# Approximate values from a learned model for possibly hypothetical materials (not calculations)

## AuRh4Te3 (P4/mmm), (101) surface
ML-r²SCAN results
work function: 4.58 eV

## SnO(001) covered by Cr(110)
ML-r²SCAN+rVV10 with HSE06 band edges results
electron barrier: -0.18 eV